Estimated by a model fitted to DFT

trigonal Ta2C(0001)/hexagonal Sm(0001) interface | ML-r²SCAN+rVV10 | work of separation 3.34 J/m²
rhombohedral NiS(11-20)/tetragonal Y2BiO2(001) interface | ML-r²SCAN+rVV10 | work of separation 2.85 J/m²
hexagonal TaSi2(10-10)/monoclinic V2O5(001) interface | ML-r²SCAN+rVV10 (remark: this method failed a lab check: work of separation) | work of separation 2.65 J/m²
Pnma CoB(210) on I4/mmm Ca2ZnN2(001) | ML-r²SCAN+rVV10 (remark: this method failed a lab check: work of separation) | work of separation 1.32 J/m²
hexagonal NbAu2(10-11)/hexagonal GaN(10-10) interface | ML-r²SCAN+rVV10 (remark: this method failed a lab check: work of separation) | work of separation 2.21 J/m²
orthorhombic Pd3Te2(010)/L21 Co2FeAl(110) interface | ML-r²SCAN+rVV10 | work of separation 2.7 J/m²
cubic HfN(100)/tetragonal PdS(001) interface | ML-r²SCAN+rVV10 (remark: this method failed a lab check: work of separation) | work of separation 2.67 J/m²
Mg(0001)/B-ended MoB2(0001) | ML-r²SCAN+rVV10 (remark: this method has passed no lab check, and failed one on pairs that react) | work of separation 2.89 J/m²
Fm-3m Pd(110) on I-42m V3S(110) | ML-r²SCAN+rVV10 | work of separation 3.64 J/m²
cubic Laves phase YPt2(110)/rhombohedral Sr3P2O8(01-12) interface | ML-r²SCAN+rVV10 (remark: this method failed a lab check: work of separation) | work of separation 1.41 J/m²
tetragonal Cr5B3(001)/pyrochlore Ca2Ta2O7(100) interface | ML-r²SCAN+rVV10 (remark: this method failed a lab check: work of separation) | work of separation 2.03 J/m²
C15 MgCu2(110)/hexagonal SrPd5(0001) interface | ML-r²SCAN+rVV10 | work of separation 3.65 J/m²